Machine-learning estimates, not calculations

- 4H-silicon carbide (P6₃mc), C_Si-Sb_Si: ML-HSE06 binding energy for Fermi energy at mid-gap (> 0 is attractive) 0.17 eV
- monoclinic hafnium oxide (P2₁/c), B_Hf-Ti_Hf: surrogate HSE06 binding energy for neutral defects (> 0 is attractive) 0.32 eV
- wurtzite aluminum nitride (P6₃mc), Feᵢ-Oᵢ: ML-estimated HSE06 binding energy for neutral defects (> 0 is attractive) 1.86 eV
- α-gallium nitride, Cd_Ga-W_Ga: ML-HSE06 binding energy for Cd_Ga¹⁻ + W_Ga³⁺ → (Cd_Ga-W_Ga)²⁺ (> 0 is attractive) 1.47 eV